Estimates, from a fitted model

For each compound: ML-estimated effective electron mass [free electron masses]; ML-estimated band gap [electronvolts]; ML-estimated melting point [K]
ZnFeBiO₄ (zinc iron bismuth oxide) 5.3 1.9 1354
Ba1 O12 P4 Tl2 0.96 5.0 1007
SrBe₂As₂ (strontium beryllium arsenide) 0.488 1.4 1825
Bi₀.₄Sb₀.₆I 0.213 0.57 618
ZnAs₂.₉₉₆Te₀.₀₀₄ 0.292 0.9 964
Cr₂MgSe₄ (chromium magnesium selenide) 0.486 1.4 1541
In₂HC₅N₉ 1.26 3.6 808
Rb0.18Cs0.82Cl 0.52 7.9 884